Output of a DFT surrogate

* monoclinic CH3N4KO2 in P2_1/c, no. 14: ML-r²SCAN+rVV10 CBM effective mass 11 m₀